triclinic Hf7BeCd2HgPdO20 (P1) was studied in ML-r2SCAN, where its lattice contribution to the permittivity ε_latt equals 20.5.
hexagonal Y3HgCrS7 (P63) was studied in ML-r2SCAN shifted to the HSE06 gap, where its predicted absorption threshold measured from the band-gap energy equals 0.158 eV.
Within ML-r2SCAN+rVV10 shifted to the HSE06 gap, monoclinic Ba2TmInS5 (C2) is found to have an index of refraction at 589 nm of 2.41.
Within ML-r2SCAN+rVV10, monoclinic CdSrTi2O6 (Cm) is found to have an energy of cohesion of 6.07 eV/atom.